Machine-learning estimates for materials that may not exist (not first-principles results):

ML-DFT-r2SCAN predicts that the a-SiO₂/a-HfO₂ heterostructure with a ternary oxide interlayer of 75 cation% Ce and 25 cation% Pm (remark: a learned potential made the glass; this method failed a lab check; the HfO2 is largely crystalline) has a Vth change of -0.488 V.
ML-optB86b-vdW predicts that HgAs2 (I4122) has an estimated energy gap of 0.00 eV.
ML-DFT-r2SCAN predicts that SnMg₂Hf₄B₃As (P-6m2) has a B0 of 120 GPa.
ML-r2SCAN+rVV10 gives a V_Al (q = 0) center in AlIn₃As₄ (P-43m) (Al-rich growth conditions) an energy of formation of 4.35 eV.
ML-DFT-r2SCAN predicts that Ca2AuCu (P4/mmm) has a B0 of 48.0 GPa.
ML-r2SCAN+rVV10 gives MoSi₂(110)/single-layer WS₂ a work of separation without relaxation of 0.65 J/m^2.
ML-r2SCAN+rVV10 with HSE06 band edges predicts that an orthorhombic LaYO₃(100)/rhombohedral RbLuSe₂(10-14) junction has an Ev(film) - Ev(substrate) of -2.02 eV.
ML-r2SCAN+rVV10 with HSE06 band edges predicts that δ-Ni₂Si(101) on an orthorhombic Na₂PtO₂(011) substrate, lattice match 4 (remark: this method failed a lab check) has an n-type barrier height of 1.96 eV.